O3ScY (Ibca), nitrogen replacing oxygen (NO); ML-DFT-HSE06 (remark: further charges may be stable); (1-/0) defect level above the top of the valence band: 2.34 eV
CdSiSb2 (I-42d), Al on Si's site; ML-r2SCAN+rVV10 with HSE06 band edges (remark: further charges may be stable); (1-/0) defect level above the top of the valence band: 0.00 eV
N8ORaSi6 (Imm2), oxygen monovacancy (VO); ML-r2SCAN with HSE06 band edges (remark: further charges may be stable); (1-/0) defect level above the top of the valence band: 4.69 eV
Fe2TiO4 (P21/c), Al on Ti's site; ML-DFT-HSE06 (remark: further charges may be stable); (1-/0) defect level above the top of the valence band: 0.60 eV